Estimated by a model fitted to DFT

| crystal | system | theory | result |
|---|---|---|---|
| 4H-SiC | complex of a Si antisite on the C site and a Mg-on-Si substitution (SiC–MgSi) | estimated HSE06 hybrid DFT | binding energy (Fermi energy at mid-gap, positive = bound) 0.3 eV |
| baddeleyite-type HfO2 | complex of a Br-on-O substitution and an Al-on-Hf substitution (BrO–AlHf) | surrogate HSE06 hybrid DFT | binding energy (Al(Hf) (q = -1) + Br(O) (q = -1) ⇌ (Al(Hf)-Br(O)) (q = -2), positive = bound) 1.1 eV |